Estimated by a model fitted to DFT

| formula | system | theory | result |
|---|---|---|---|
| 3C-carborundum | Cr-F pair (Cr_i–F_i) | ML-predicted HSE06 | E_bind (neutral pair from neutral constituents, energy cost of separating the pair) 3.21 eV |
| sapphire (aluminium oxide) | Cl-K pair (ClO–KAl) | estimated HSE06 | E_bind (Fermi energy at the conduction band edge, energy cost of separating the pair) 1.01 eV |